Surrogate-model predictions

Q: What does estimated HSE06 give for C on Al's site next to Hf on Al's site in wurtzite AlN (P63mc)?
A: The binding energy (positive if they attract) (C_Al(-1) + Hf_Al(+1) → C_Al–Hf_Al(0)) is 1.74 eV.

Q: What does ML-HSE06 give for selenium-site oxygen neighboring tungsten-site gallium in 2H-tungsten(IV) selenide (P6₃/mmc)?
A: The binding energy (positive if they attract) (between neutral defects) is 0.26 eV.

Task: estimate the ML-predicted HSE06 result for Be on Sc's site next to Ca on Sc's site in cubic Sc2O3 (Ia-3).
Answer: binding energy (positive if they attract) (between neutral defects) 1.4 eV

Task: estimate the estimated HSE06 result for an interstitial chromium atom neighboring silicon-site boron in 4H-carborundum.
Answer: binding energy (positive if they attract) (B_Si(-1) + Cr_i(+1) → B_Si–Cr_i(0)) 1.59 eV

Q: What does estimated HSE06 give for aluminum-site scandium neighboring oxygen-site carbon in α-aluminum(III) oxide?
A: The binding energy (positive if they attract) (C_O(-2) + Sc_Al(0) → C_O–Sc_Al(-2)) is 0.58 eV.

Q: What does ML-HSE06 give for gallium-site molybdenum neighboring oxygen-site chlorine in beta-gallium sesquioxide?
A: The binding energy (positive if they attract) (Cl_O(+1) + Mo_Ga(+3) → Cl_O–Mo_Ga(+4)) is -1.36 eV.

Task: estimate the estimated HSE06 result for an interstitial sodium atom neighboring an interstitial chromium atom in elemental silicon-I.
Answer: binding energy (positive if they attract) (Cr_i(+1) + Na_i(+1) → Cr_i–Na_i(+2)) -0.18 eV

Q: What does ML-estimated HSE06 give for Hf on Ga's site next to Sn on Ga's site in wurtzite GaN (P63mc) (remark: shallow levels aren't counted)?
A: The transition level above valence band (+2/+1) is 3.09 eV.

Q: What does ML-HSE06 give for a vacancy of Si next to interstitial C in alpha-quartz SiO2 (P3221)?
A: The binding energy (positive if they attract) (v_Si(0) + C_i(+1) → v_Si–C_i(+1)) is 6.07 eV.

Q: What does ML-estimated HSE06 give for gallium-site tantalum neighboring gallium-site manganese in zinc-blende gallium monoarsenide (F-43m) (remark: shallow levels aren't counted)?
A: The transition level above valence band (0/-1) is 1.27 eV.

Q: What does ML-estimated HSE06 give for the carbon–vacancy pair moving on the oxygen sublattice in tetragonal tin(II) oxide (q=-2)?
A: The migration barrier is 2.56 eV.

Q: What does surrogate HSE06 give for an interstitial hydrogen atom neighboring an interstitial fluorine atom in c-boron nitride?
A: The binding energy (positive if they attract) (F_i(-1) + H_i(+1) → F_i–H_i(0)) is 2.37 eV.

Task: estimate the ML-estimated HSE06 result for the molybdenum–vacancy pair moving on the gallium sublattice in zinc-blende gallium monophosphide (q=0).
Answer: migration barrier 2.43 eV

Q: What does estimated r²SCAN give for the sulfur–vacancy pair moving on the nitrogen sublattice in orthorhombic disilicon dinitride oxide (q=0)?
A: The migration barrier is 4.65 eV.

Task: estimate the estimated r²SCAN result for N migration by the interstitial mechanism in Cu2O (Pn-3m) (cuprite, charge +3).
Answer: migration barrier 0.99 eV

Task: estimate the ML-estimated HSE06 result for an oxygen vacancy neighboring lanthanum-site gallium in rhombohedral perovskite lanthanum aluminium oxide.
Answer: binding energy (positive if they attract) (Ga_La(0) + v_O(+2) → Ga_La–v_O(+2)) 0.65 eV